Learned estimates of DFT results for known or invented materials.

Rb3Sn2PaO6 (P2_1/c, no. 14) / ML-r2SCAN / hole mass: 1.53 m_e
CaY2Rh3In3 (Amm2, no. 38) / ML-r2SCAN / formation energy: -0.74 eV/atom